A fitted model's guesses for possibly hypothetical materials.

Calculations on Sr3PbPdCrO8 in Amm2, no. 38 with ML-r²SCAN+U yield a vibrational free energy (50 K) of 54 meV/atom.
Calculations on BaLaTa4O7 in C2/m with ML-r²SCAN yield a resistivity times mean free path of 35 ×10⁻¹⁶ Ω m².
With ML-r²SCAN+U, we obtain for DyAuO3 in Pnma, no. 62 (at a temperature of 300 K) a four phonon percent of heat carrying phonons scattering of 7.
With ML-r²SCAN, we obtain for Ca2NC2 in P-62m, no. 189 an elastic constant (C12) of 51 GPa.